Estimates, from a fitted model

Table. ML-estimated specific electrical resistance [μΩ-cm].
Co2MnS4 (cobalt manganese sulfide) = 606
CrCo2B2C = 75
NbCrSi = 130
SmNi0.585Co0.195Bi2.08 = 100
intermetallic IrPd3 = 11
Er2Fe3Si5 (erbium iron silicide) = 210
BeIn = 10
AlFe3C (aluminum iron carbide) = 170